Approximate values from a learned model for materials that may not exist:

With ML-r2SCAN, we obtain for BaRhAgAs (Cmmm) a plasma frequency of 3.52 eV.